Machine-learning estimates, not calculations

ML-r2SCAN+rVV10 gives I4/mmm WSi2(001) on Cmcm CrB(111) an ideal work of separation (W_sep) of 3.64 J/m^2.
ML-r2SCAN+rVV10 predicts that the Im-3m Li(100)/R-3m RbSmO2(10-11) interface (remark: this method failed a lab check: work of separation) has an ideal work of separation (W_sep) of 0.62 J/m^2.